Estimates from a network trained on simulations for possibly hypothetical materials (not calculations)

With ML-r²SCAN, we obtain for Y4SiGe2 (I-42d, No. 122) a B of 69 GPa.